Estimated by a model fitted to DFT

Formula, Theory, Remark, Work of interfacial separation [J m⁻²]
F-43m CdTe(110) on P63/mmc MoSe2(0001), surrogate r2SCAN+rVV10, -, 0.2
Zr₅Al₃C (10-10)/Cu₂ZnGeTe₄ (001) stack, surrogate r2SCAN+rVV10, this method failed a lab check: work of separation, 2.3